Estimates, from a fitted model

# ML-estimated C11 [gigapascals]; ML-estimated Vickers hardness [GPa]; ML-estimated volume per atom V₀ [Å³]
Co29Ce3Si4S10 = 226 6.8 12.91
SrY6Al2O13 = 243 10.3 13.56
Cr0.63W0.37 = 471 7.5 13.27
Lu0.98Sc0.02Pt3 = 294 3.93 16.34
TiTe2WO9 = 106 4.71 13.68
Zn0.4Mn2.6O4 = 250 9.5 10.73
Pd9Ni2 = 230 1.26 14.14
VCo2Ge = 247 7.9 11.97
Mn0.9Ga0.1 = 167 6.2 12.93
MnAg = 116 1.43 16.58
Mo3Sb6Te = 182 4.58 22.5
Tb0.95Y0.05 = 68 0.57 31.9
Al0.8Co6.32W0.176Ru0.704 = 249 4.10 11.70
Ta0.9W0.1 = 293 2.51 17.85
Ru4GaTb = 253 6.4 16.26
Ca2LiGe6 = 100 3.84 21.5
Y1.84Ce0.16CuO4 = 291 8.2 12.47
V3PrTb2O12 = 214 6.0 14.02
strontium bromate = 56 1.94 16.37
CoCs3F5 (space group I4/mcm, tetragonal) = 43.7 1.52 22.0
VC2 = 499 28.8 8.79
Sb0.2P0.8 = 133 4.11 21.3
PbMg0.38Nb0.62O3 = 156 5.7 13.26
TcBe21.4Ni0.6 = 281 12.0 8.48